Values estimated by a neural network for real and hypothetical materials (not first-principles results):

Crystal  Space group  System  Theory  Remark  Result
C16H14Br2P2O2  P-1  -  ML-r2SCAN+rVV10 shifted to the HSE06 gap  -  refractive index at a wavelength of 589 nm 1.9
Ag(111) on YAlO3(001) (orthorhombic perovskite structure)  -  -  ML-r2SCAN+rVV10  this method failed a lab check  work of adhesion (limited to the metal's work of cohesion) 0.9 J/m2
Rb2MgSe2  Ibam, #72  -  ML-r2SCAN+rVV10 shifted to the HSE06 gap  -  η_max of an ideal 0.5 μm thick solar cell (direct transitions only) 1 %
Sc6As3TeSe2  C2/m, #12  -  ML-r2SCAN  -  Im ε_inter at ħω = 1 eV 4.3
CaSi2O5  C2/c  (110) surface  ML-r2SCAN  -  predicted surface gap 4.7 eV
Li4Fe3CoO8  P21, #4  -  ML-r2SCAN+U  -  largest site-resolved magnetic moment 4 μ_B
Fe5CoAu9O12  I4/m, #87  -  ML-r2SCAN  -  intensity reflection coefficient at 550 nm 32 %
KTlO  C2/m, #12  -  ML-r2SCAN + SOC  -  conduction-band spin splitting 0 meV
TiPd8  I4/mmm, #139  -  ML-r2SCAN  -  unscreened Drude plasma frequency ħω_p 5.1 eV
Cs2CuHgF6  I4/mmm, #139  -  ML-r2SCAN  -  c-axis hole effective mass 2.1 m_0
Ca5Ga2Sn2  Cmce, #64  -  ML-r2SCAN  -  Q_LSP (−ε′/ε″) at 633 nm 0.1
Ti5TaN6  C2/m, #12  -  ML-r2SCAN  -  minimum unscreened plasma energy over polarizations 7.4 eV
ZnFe6Si2  P63mc, #186  -  ML-r2SCAN  -  lattice vibrational free energy at 298 K 6 meV per atom
MnGa4Cu3Ru3  Cm, #8  -  ML-r2SCAN  probably metallic, and in good metals electrons carry most of the heat  glass limit of κ_lat 1.1 W/(m K)
CuNiNO6  P42nm, #102  -  ML-r2SCAN+U shifted to the HSE06 gap  -  double refraction at long wavelengths 0.3
Sc3Ni4Ga  P222, #16  -  ML-r2SCAN  -  intensity reflection coefficient at 550 nm 50 %